# Output of a DFT surrogate for possibly hypothetical materials (not calculations)

[ML-r²SCAN] ordered Ba0.125Sr0.875TiO3 [#99]: isotropic average of the lattice thermal conductivity tensor at 300 K without isotopic disorder (phonon Boltzmann equation, r2SCAN meta-GGA) = 3.7 W/m-K
[ML-r²SCAN+rVV10] ZnAu2SiSe4 [I222]: static k value = 9.4
[ML-HSE] Rb2Sr(CO3)2 [R-3m]: predicted energy band gap = 5.73 eV
[an ML model of a dielectric-dependent hybrid+SOC] K0.5Na0.5Ta0.25Nb0.75O3/Ba0.5Pb0.5SnO3 on K0.5Ag0.5TaO3(001) (remark: this method failed a lab check): conduction band discontinuity ΔE_c (positive if higher in Ba0.5Pb0.5SnO3) = 0.16 eV
[ML-r²SCAN+rVV10 with HSE06 band edges] monoclinic HfS3(001) with a monoclinic As2Te3(100) overlayer: valence band discontinuity ΔE_v (positive if higher in As2Te3) = 1.60 eV
[ML-r²SCAN] SnCo4Zr [#216]: ω_p = 2.51 eV
[ML-r²SCAN with HSE06 band edges] film of RhBi on Si(111), with segregated Li (remark: this method failed a lab check): n-type barrier height = 0.56 eV
[ML-HSE] ordered Rb0.5Li0.5YF4 [#81], Hf substituting for Li (remark: further charges may be stable): acceptor ionization energy (0/−) = 8.02 eV
[ML-r²SCAN+U] MnZn2F6 [#87]: compression modulus = 80 GPa
[ML-r²SCAN+rVV10] tetragonal CuGaS2(110)/orthorhombic InBr(110) (remark: this method failed a lab check): W_sep = 0.45 J/m²
[ML-r²SCAN+rVV10 with HSE06 band edges] tetragonal Zr9S2(110)/Sr5Sb4(100) (Cmce) Schottky contact (remark: this method failed a lab check): n-type barrier height = 0.23 eV
[ML-r²SCAN] Al3CoFe [#12] (remark: without LO-TO splitting): maximum zone-center phonon frequency (no LO-TO splitting) = 427 cm-1
[ML-r²SCAN+rVV10] Ti3SnBi4Br7F21 [Cmc21] (remark: without LO-TO splitting): maximum zone-center phonon frequency (no LO-TO splitting) = 705 cm-1
[ML-r²SCAN] Cu3W [#59]: modulus of rigidity = 78 GPa
[ML-r²SCAN+rVV10] rhombohedral KLaO2(10-14)/tetragonal CuAlS2(110), lattice match 2 (remark: this method failed a lab check): W_sep = 0.84 J/m²
[ML-r²SCAN] Mo3Sc2Ge4 [#62], (111) surface plane: WF = 4.12 eV